Li on Zn's site in Cu2ZnSiSe4 (space group Pmn21) was studied in ML-HSE06 (remark: further charges may be stable), where its (0/-) thermodynamic transition level above the valence band edge equals 0.06 eV. Within ML-HSE06, a Cr-for-Pt substitution in Ge₂In₆O₉Pt (space group Fm3̄m, no. 225) (remark: further charges may be stable) is found to have a (0/-) thermodynamic transition level above the valence band edge of 1.01 eV. Al on Ti's site in Ca2Ti3O8 (space group C2/m) was studied in ML-r²SCAN with HSE06 band edges (remark: further charges may be stable), where its (0/-) thermodynamic transition level above the valence band edge equals 1.08 eV. As on Se's site in Li2CdSnSe3S (space group Cm) was studied in ML-HSE06 (remark: further charges may be stable), where its (0/-) thermodynamic transition level above the valence band edge equals 1.34 eV. Within ML-HSE06, a Sb-for-P substitution in CaLiP (space group Imm2, no. 44) (remark: further charges may be stable) is found to have a (0/-) thermodynamic transition level above the valence band edge of 1.89 eV. N on O's site in Sr6Pd5O15 (space group C2) was studied in ML-r²SCAN with HSE06 band edges (remark: further charges may be stable), where its (0/-) thermodynamic transition level above the valence band edge equals 1.27 eV. Interstitial Th in ThVO4Br (space group C2/m) was studied in ML-r²SCAN with HSE06 band edges (remark: further charges may be stable), where its (0/-) thermodynamic transition level above the valence band edge equals 2.63 eV. Al on Sn's site in Ag2BeSnS4 (space group I-4) was studied in ML-r²SCAN with HSE06 band edges (remark: further charges may be stable), where its (0/-) thermodynamic transition level above the valence band edge equals 0.14 eV. Within ML-r²SCAN+rVV10 with HSE06 band edges, a Si-for-O substitution in N₂O₂Pt (space group R3̄m, no. 166) (remark: further charges may be stable) is found to have a (0/-) thermodynamic transition level above the valence band edge of 2.35 eV. Within ML-DD-RSH-CAM, Li on Zn's site in MgZnTe2 (space group P-4m2) (remark: further charges may be stable) is found to have a (0/-) thermodynamic transition level above the valence band edge of 0.25 eV. Within ML-HSE06, a Sm-for-Te substitution in AgRbTe₃Th (space group Cmcm, no. 63) (remark: further charges may be stable; 4f levels left out) is found to have a (0/-) thermodynamic transition level above the valence band edge of 1.43 eV. C on N's site in Mg2GaSbN4 (space group Pmn21) was studied in ML-DD-RSH-CAM (remark: further charges may be stable), where its (0/-) thermodynamic transition level above the valence band edge equals 2.33 eV.